glassy Sb35Se65
functional: an ML model of a learned potential
density ρ: 5.19 g/cm3